Estimates from a network trained on simulations for materials that may not exist (not first-principles results).

Crystal & Space group & System & Functional & Remark & Result \\
\hline
Ta2NbW2Mo4 & C2/m & - & ML-DFT-r2SCAN & - & resistivity × MFP along the best axis 8.7 ×10⁻¹⁶ Ω m² \\
Co2(SO4)3 & P21/c & - & ML-r2SCAN+U & - & Young's modulus (Y) 85 GPa \\
Bi2P4O13 & C222_1 & - & ML-DFT-r2SCAN & - & largest shear piezoelectric strain coefficient 4.3 pC/N \\
CaAs & Pmma & - & ML-r2SCAN+rVV10 & - & highest plasma frequency ω_p in any direction 2.59 eV \\
ScRuRhSi & F-43m & - & ML-DFT-r2SCAN & - & interband ε_2 at 3 eV 13.7 \\
Sc5Sb4 & I4/m & - & ML-DFT-r2SCAN & - & interband ε_2 at 5 eV 8.34 \\
CeFeCoSi2Ge & P-62m & - & ML-DFT-r2SCAN & - & spin polarization at E_F 5 % \\
Sr12Be17O29 & F-43m & - & ML-r2SCAN+SOC & - & magnitude of the conduction-band spin splitting 0.0 meV \\
gurimite (barium orthovanadate) & - & Si_V center & ML-r2SCAN with HSE06 band edges & further charges may be stable & (0/−) acceptor level below the conduction band 4.07 eV \\
film of orthorhombic lead(II) oxide (100) on rhombohedral indium fluoride (01-12) & - & - & ML-r2SCAN+rVV10 with HSE06 band edges & - & band offset CBM(PbO) − CBM(InF3) 1.97 eV \\
Li(HfH4N2Se)2(SeHfN)2 & P-1 & - & ML-r2SCAN+rVV10 & - & C66 25.1 GPa \\
PbReO4I & Pmn2_1 & - & ML-r2SCAN shifted to the HSE06 gap+SOC & - & ideal solar cell efficiency for a 0.5 μm thick absorber with direct absorption only 8.0 % \\
La2Zr6CrNi3As6 & Fmm2 & - & ML-DFT-r2SCAN & - & interband ε_2 at 3 eV 13.8 \\
Au2Al & I4/mmm & - & ML-DFT-r2SCAN & - & C11 163 GPa \\
La3Hf6Ga4Si4C3 & Immm & - & ML-DFT-r2SCAN & - & avg. Im ε_inter for λ from 800 to 2500 nm 24.0 \\
LiCaN & P4_2/mmc & - & ML-DFT-r2SCAN & - & polaron mass for holes 2.75 mₑ \\